Surrogate-model predictions

Compound; Functional; Remark; Work of separation [J/m²]
cubic LuRh2 (100) on a cubic antiperovskite K3AuO (100) substrate; ML-r2SCAN+rVV10; this method failed a lab check: work of separation; 1.29
full-Heusler Co2MnAl (110) on a cubic RbAu (100) substrate; ML-r2SCAN+rVV10; this method failed a lab check: work of separation; 1.38
tetragonal MnGa (001) on a tetragonal Cu2CdSnS4 (001) substrate; ML-r2SCAN+rVV10; this method failed a lab check: work of separation; 2.26
Cmcm TiSi2(021) on Fm-3m CaF2(110); ML-r2SCAN+rVV10; this method failed a lab check: work of separation; 0.39
hexagonal ZrNi3 (10-10) on a tetragonal ZnGeAs2 (110) substrate; ML-r2SCAN+rVV10; this method failed a lab check: work of separation; 2.74
Fm-3m SrS(100) on P213 FeSi(100); ML-r2SCAN+rVV10; -; 1.67
R-3m RbTbSe2(10-11) on P41212 SiO2(100); ML-r2SCAN+rVV10; -; 1.67
tetragonal Nb3Si2 (100) on an orthorhombic Ag2BaSnS4 (001) substrate; ML-r2SCAN+rVV10; this method failed a lab check: work of separation; 2.56